Surrogate-model predictions

estimated hybrid DFT (HSE06) run on 4H-silicon carbide, defect pair of Au incorporated on the Si sublattice and As incorporated on the Si sublattice finished: binding energy (positive = bound) for As_{Si}⁺¹ + Au_{Si}⁰ → (As_{Si}–Au_{Si})⁺¹ = 0.13 eV
estimated hybrid DFT (HSE06) run on diamond cubic silicon (Fd-3m, cubic), defect pair of a Cl interstitial defect and substitutional Ag finished: binding energy (positive = bound) for Ag_{Si}⁻¹ + Cl_{i}⁰ → (Ag_{Si}–Cl_{i})⁻¹ = 1.45 eV
ML-hybrid DFT (HSE06) run on monoclinic hafnium oxide, defect pair of a vanadium interstitial defect and a N interstitial defect finished: binding energy (positive = bound) for Fermi energy at the conduction band edge = -0.14 eV
surrogate hybrid DFT (HSE06) run on wurtzite AlN (P63mc), O on N's site next to Sb on Al's site finished: binding energy (positive = bound) for neutral defects = 2.04 eV
ML-estimated hybrid DFT (HSE06) run on zinc-blende boron nitride, defect pair of a B monovacancy and F incorporated on the N sublattice finished: binding energy (positive = bound) for F_{N}⁺¹ + V_{B}⁻² → (F_{N}–V_{B})⁻¹ = 5.38 eV
ML-hybrid DFT (HSE06) run on alpha-Al2O3 (R-3c), C on Al's site next to Cu on Al's site finished: binding energy (positive = bound) for C_{Al}⁻³ + Cu_{Al}⁻² + 2 e⁻ → (C_{Al}–Cu_{Al})⁻⁷ = 0.14 eV
ML-hybrid DFT (HSE06) run on β-gallium oxide, defect pair of Y incorporated on the Ga sublattice and F incorporated on the O sublattice finished: binding energy (positive = bound) for neutral defects = 0.16 eV
estimated hybrid DFT (HSE06) run on alpha-quartz silica (P3_221, trigonal), defect pair of a Na interstitial defect and a Fe interstitial defect finished: binding energy (positive = bound) for neutral defects = 1.11 eV
ML-hybrid DFT (HSE06) run on monoclinic zirconia (P2_1/c, monoclinic), defect pair of Sn incorporated on the Zr sublattice and La incorporated on the Zr sublattice finished: binding energy (positive = bound) for La_{Zr}⁻¹ + Sn_{Zr}⁰ → (La_{Zr}–Sn_{Zr})⁻¹ = 0.24 eV